At the ML-r2SCAN level, VIrNi2 in P4/mmm, #123 shows a unscreened plasma energy of free electrons of 4.10 eV.

According to ML-r2SCAN, Y12Si6Sb in Im-3 has a unscreened plasma energy of free electrons of 1.29 eV.

According to ML-r2SCAN, La12C3SeBr11 in P-6, #174 has a unscreened plasma energy of free electrons of 1.60 eV.

At the ML-r2SCAN level, HfTa5Ge in P4/mmm shows a unscreened plasma energy of free electrons of 4.18 eV.

At the ML-r2SCAN level, HfTiW in Imma, #74 shows a unscreened plasma energy of free electrons of 3.62 eV.

At the ML-r2SCAN level, Ta2V3Bi in P63/mmc, #194 shows a unscreened plasma energy of free electrons of 2.45 eV.

At the ML-r2SCAN level, YMg4Pd15 in P4/mmm, #123 shows a unscreened plasma energy of free electrons of 4.49 eV.

According to ML-r2SCAN, Y2Ni2GeSi in P4mm, #99 has a unscreened plasma energy of free electrons of 3.57 eV.

At the ML-r2SCAN level, BaPd2P2 in P21/m shows a unscreened plasma energy of free electrons of 3.94 eV.

At the ML-r2SCAN level, Sr3NiCu2 in Cmcm, #63 shows a unscreened plasma energy of free electrons of 2.98 eV.

According to ML-r2SCAN+rVV10, Ba2InBi2 in C2/m, #12 has a unscreened plasma energy of free electrons of 1.30 eV.

At the ML-r2SCAN level, YVW3 in Cm, #8 shows a unscreened plasma energy of free electrons of 3.52 eV.

At the ML-r2SCAN+rVV10 level, La5AsTe4 in I4/mmm, #139 shows a unscreened plasma energy of free electrons of 4.00 eV.

According to ML-r2SCAN, Ba3Zn3GePt3Rh in C2/m, #12 has a unscreened plasma energy of free electrons of 3.29 eV.

According to ML-r2SCAN, Co2NiCdN in P4/mmm, #123 has a unscreened plasma energy of free electrons of 2.77 eV.

At the ML-r2SCAN level, La17GaNi9Sn33 in Immm, #71 shows a unscreened plasma energy of free electrons of 2.38 eV.

At the ML-r2SCAN+rVV10 level, PmAg in Fm-3m, #225 shows a unscreened plasma energy of free electrons of 4.75 eV.

At the ML-r2SCAN level, MoFe6Ga in P-6m2, #187 shows a unscreened plasma energy of free electrons of 2.81 eV.

At the ML-r2SCAN level, NbPd in Cmcm, #63 shows a unscreened plasma energy of free electrons of 5.34 eV.

According to ML-r2SCAN, SrCuAu4Al2 in R-3m, #166 has a unscreened plasma energy of free electrons of 5.92 eV.

At the ML-r2SCAN level, Ga4Au5In in P4/mmm, #123 shows a unscreened plasma energy of free electrons of 8.04 eV.

At the ML-r2SCAN level, Mg3Co2Pt in P-3m1 shows a unscreened plasma energy of free electrons of 4.26 eV.

At the ML-r2SCAN level, Nd2MgGe2 in P4/mbm, #127 shows a unscreened plasma energy of free electrons of 2.54 eV.

According to ML-r2SCAN, YCaO in Cmce, #64 has a unscreened plasma energy of free electrons of 2.93 eV.